Output of a DFT surrogate for materials that may not exist (not simulated directly)

When NiNb3(PO4)6 [P1, triclinic] is calculated with ML-r2SCAN+U, the estimated band gap E_g is 0.8 eV. When Zr3Be4Zn2Te9S3 [P-1, triclinic] is calculated with ML-r2SCAN+rVV10, the estimated band gap E_g is 0.3 eV. When PbSe2O5 [P21/c] is calculated with ML-DFT (r2SCAN), the estimated band gap E_g is 3.8 eV. When K2Cd3Te4 [C2/c, monoclinic] is calculated with ML-r2SCAN+rVV10, the estimated band gap E_g is 1.8 eV.